Lu6Zr26C31 [Pm-3m] / ML-r2SCAN meta-GGA / longitudinal sound velocity: 7.43 km/s
SrTe₂O₅ [P2₁/c, #14] / ML-r2SCAN meta-GGA / total intensity of the IR-active modes: 4824 km/mol
Ba5V4O15 [P-3m1] / ML-HSE06 hybrid DFT / density: 4.94 g cm⁻³
Ba₂Hg₁₂Zn₅ [P6₃/mmc, #194] / ML-r2SCAN meta-GGA / interband part of Im ε(ω) at a photon energy of 1.5 eV: 33.5
CaGa2I8 [C2/m] / ML-r2SCAN+rVV10 / electron density-of-states effective mass: 1.04 m₀
RbTa₃O₆(SeO₃)₂ [Pbcm, #57] / ML-r2SCAN shifted to the HSE06 gap / direct-transition absorption onset at α = 1 × 10⁴ cm⁻¹: 4.84 eV
La2WTe2 [P42/mnm] / ML-r2SCAN meta-GGA / incompressibility K: 57 GPa
Y₂TeS₂ [P3̄m1, #164] / ML-r2SCAN+rVV10 and r2SCAN / centre of the most intense infrared absorption band: 254 cm⁻¹
Zr2SiH11C4Cl5 [R3] / ML-r2SCAN+rVV10 shifted to the HSE06 gap / ideal solar cell efficiency for a 0.5 μm thick absorber with direct absorption only: 0.5 %
Ba₂Ni₃ [Immm, #71] / ML-r2SCAN meta-GGA / DOS at the Fermi level: 0.67 per eV per atom
Fm-3m CaSe(100) on I-42d CuGaS2(110) / ML-r2SCAN+rVV10 with HSE06 band edges / conduction band offset ΔE_c (positive if lower in CuGaS₂): 0.32 eV
Y₂HfAgGe₂RhC [Pmm2, #25] / ML-r2SCAN meta-GGA / mean imaginary dielectric constant ε₂ due to interband transitions at wavelengths of 800 to 2500 nm: 22.8
ordered ZnGeAs₁.₅Sb₀.₅ [C2, #5] / ML-r2SCAN meta-GGA / hole polaron coupling constant (Froehlich alpha): 0.068
YAlO2S [P4mm] / ML-r2SCAN meta-GGA / cell volume per atom: 14.3 Å^3/atom
Sn2P2O7 [P-1] / ML-DD-r2SCANH with spin-orbit coupling / DD-r²SCANH E_g(min. direct) − E_g(fundamental): 0.147 eV
PtCd₂ [Imma, #74] / ML-r2SCAN meta-GGA / C13: 84 GPa
ordered ZnTe₀.₅S₀.₅ [Cm, #8], As_{S} center, in the growth limit that most favours this defect / ML-r2SCAN with HSE06 band edges (remark: further charges may be stable) / defect formation energy of the 0 charge state for E_F at the valence band edge: 0.83 eV
BaAg₂SnSeS₃ [P1, #1] / ML-r2SCAN meta-GGA / binding energy of the hole polaron: 29 meV
SrCo₄O₅ [P3m1, #156] / ML-r2SCAN meta-GGA / density: 5.43 g cm⁻³
SrMg3Tl10Re2 [P3] / ML-r2SCAN meta-GGA / density: 9.7 g cm⁻³
Ti₄Pd₃Zn [Pmmm, #47] / ML-r2SCAN meta-GGA (remark: probably metallic, and in good metals electrons carry most of the heat) / κ_min: 0.95 W/m-K
Fe₃CoSn₄ [Pmm2, #25] / ML-r2SCAN meta-GGA / cell volume per atom: 18.1 Å^3/atom
Ti₂MnNi₃P₃ [C2, #5] / ML-r2SCAN meta-GGA / magnetization: 0.013 T
Ba₄ZnY [C2/c, #15] / ML-r2SCAN+rVV10 / density: 4.05 g cm⁻³
C₁₄H₁₄Ga [P1̄, #2] / ML-r2SCAN+rVV10 shifted to the HSE06 gap / ideal solar cell efficiency for a 0.5 μm thick absorber with direct absorption only: 0.6 %
Y₃As₂S [P3̄m1, #164] / ML-r2SCAN meta-GGA / optical absorption per unit volume of a small spherical particle in water between 700 and 1350 nm: 21.4 μm²/μm³
WPd₂Pt₃ [P2/m, #10] / ML-r2SCAN meta-GGA / estimated fundamental gap including spin–orbit effects: 0.00 eV
Cu2SnTe4 [R3m] / ML-r2SCAN+rVV10 / maximum local magnetic moment: 0.133 μ_B
Li₄UO₂(CO₃)₃ [Cc, #9] / ML-r2SCAN shifted to the HSE06 gap / double refraction at long wavelengths: 0.112
CoPdF₆ [R3̄, #148] / ML-r2SCAN+U / transverse sound velocity: 2.55 km/s
Li2Tl2SnTe4 [P42/mcm] / ML-r2SCAN+rVV10 / density: 6.28 g cm⁻³
MgPt₂Si [Cmcm, #63] / ML-r2SCAN meta-GGA / Debye temperature from the mean lattice vibrational frequency: 360 K